ML-r²SCAN with HSE06 band edges predicts that V2H on GaN(0001) (remark: this method failed a lab check) has an electron barrier of 0.7 eV.
ML-r²SCAN with HSE06 band edges predicts that YPb2 on diamond(110) (remark: this method failed a lab check) has an electron barrier of 4.1 eV.
ML-r²SCAN with HSE06 band edges predicts that the Sb/AlGaN2(10-10) metal-semiconductor junction (remark: this method failed a lab check) has an electron barrier of 1.7 eV.
ML-r²SCAN with HSE06 band edges gives Sc5Si3 on Si(001), with segregated Zn (remark: this method failed a lab check) an electron barrier of 0.2 eV.
ML-r²SCAN with HSE06 band edges predicts that V3Rh on β-Ga2O3(100) (remark: this method failed a lab check) has an electron barrier of 0.2 eV.
ML-r²SCAN with HSE06 band edges predicts that the HfRh3/ZnTe(110) metal-semiconductor junction (remark: this method failed a lab check) has an electron barrier of 1.0 eV.
ML-r²SCAN with HSE06 band edges gives PdCu on BeTe(001) (remark: this method failed a lab check) an electron barrier of 2.0 eV.
ML-r²SCAN with HSE06 band edges predicts that the Mo2B/CdSe(0001) metal-semiconductor junction (remark: this method failed a lab check) has an electron barrier of -0.4 eV.
ML-r²SCAN with HSE06 band edges predicts that the Ti3SiC2/Si(100) metal-semiconductor junction (remark: this method failed a lab check) has an electron barrier of 0.4 eV.
ML-r²SCAN with HSE06 band edges predicts that the NiSi2/4H-SiC(000-1) metal-semiconductor junction (remark: this method failed a lab check) has an electron barrier of 1.3 eV.
ML-r²SCAN with HSE06 band edges predicts that the La2Sn5/N-terminated diamond(100) metal-semiconductor junction (remark: this method failed a lab check) has an electron barrier of 3.5 eV.
ML-r²SCAN with HSE06 band edges gives the TiSi/AlN(000-1) metal-semiconductor junction (remark: this method failed a lab check) an electron barrier of 2.2 eV.
ML-r²SCAN with HSE06 band edges predicts that HfCo on GaN(10-10) (remark: this method failed a lab check) has an electron barrier of 0.7 eV.
ML-r²SCAN with HSE06 band edges predicts that Nb3Sb on diamond(110) (remark: this method failed a lab check) has an electron barrier of 4.4 eV.
ML-r²SCAN with HSE06 band edges predicts that the LaRh3/InP(110) metal-semiconductor junction (remark: this method failed a lab check) has an electron barrier of 0.3 eV.
ML-r²SCAN with HSE06 band edges predicts that the MoNi4/GaAs(100) metal-semiconductor junction (remark: this method failed a lab check) has an electron barrier of 0.7 eV.
ML-r²SCAN with HSE06 band edges predicts that Pd on AlGaN2(000-1) (remark: this method failed a lab check) has an electron barrier of 2.4 eV.
ML-r²SCAN with HSE06 band edges predicts that TiRh3 on Si(001), with segregated Ti (remark: this method failed a lab check) has an electron barrier of 0.6 eV.
ML-r²SCAN with HSE06 band edges predicts that the TaS2/diamond(110) metal-semiconductor junction (remark: this method failed a lab check) has an electron barrier of 3.6 eV.
ML-r²SCAN with HSE06 band edges predicts that BeCu on InGaAs2(001) (remark: this method failed a lab check) has an electron barrier of -0.1 eV.
ML-r²SCAN with HSE06 band edges gives the TaPt3/GaP(100) metal-semiconductor junction (remark: this method failed a lab check) an electron barrier of 1.2 eV.
ML-r²SCAN with HSE06 band edges predicts that the WGe2/GaSb(110) metal-semiconductor junction (remark: this method failed a lab check) has an electron barrier of 0.4 eV.
ML-r²SCAN with HSE06 band edges gives the Sc3RuC4/AlSb(001) metal-semiconductor junction (remark: this method failed a lab check) an electron barrier of 0.7 eV.
ML-r²SCAN with HSE06 band edges predicts that the Pd3Sn/β-Ga2O3(100) metal-semiconductor junction (remark: this method failed a lab check) has an electron barrier of 0.6 eV.
ML-r²SCAN with HSE06 band edges gives the YPt3/ZnS(001) metal-semiconductor junction (remark: this method failed a lab check) an electron barrier of 1.1 eV.
ML-r²SCAN with HSE06 band edges predicts that the YAu/Ge(110) metal-semiconductor junction (remark: this method failed a lab check) has an electron barrier of 0.5 eV.
ML-r²SCAN with HSE06 band edges gives IrSn2 on β-Ga2O3(100) (remark: this method failed a lab check) an electron barrier of 0.6 eV.
ML-r²SCAN with HSE06 band edges predicts that SrVO3 on Si(110), with segregated Pt (remark: this method failed a lab check) has an electron barrier of 0.4 eV.
ML-r²SCAN with HSE06 band edges predicts that the TaRu/Si(110) metal-semiconductor junction (remark: this method failed a lab check) has an electron barrier of 0.6 eV.
ML-r²SCAN with HSE06 band edges predicts that the Ni3B/AlN(0001) metal-semiconductor junction (remark: this method failed a lab check) has an electron barrier of 2.9 eV.
ML-r²SCAN with HSE06 band edges gives the ScZn/GaSb(110) metal-semiconductor junction (remark: this method failed a lab check) an electron barrier of 0.2 eV.
ML-r²SCAN with HSE06 band edges predicts that the Sn/SiGe(100) metal-semiconductor junction (remark: this method failed a lab check) has an electron barrier of 0.7 eV.